Machine-learning estimates, not calculations

film of BaAg2 (011) on sodium peroxide (10-10) / estimated r2SCAN+rVV10 (remark: this method failed a lab check: work of separation) / ideal work of separation (W_sep): 1.22 J/m^2